Surrogate-model predictions

ML-estimated r2SCAN+rVV10 predicts that a cubic LiBr(100)/rhombohedral B6O(10-11) stack has a W_sep of 0.93 J/m².